# Learned estimates of DFT results for known or invented materials (not simulated directly)

Bi2SiO5 in Cmc21, substitutional N on the O site (N_O) | ML-HSE06 (remark: further charges may be stable) | transition level above valence band (0/-1) 1.35 eV
F in Co at 450 K | ML-r2SCAN | free energy of segregation to grain boundaries -1.32 eV